compound  symmetry  method  m$_{h}$ [m_e]
Lu$_{6}$SrGe$_{7}$O$_{24}$  No. 11  ML-r2SCAN  9.8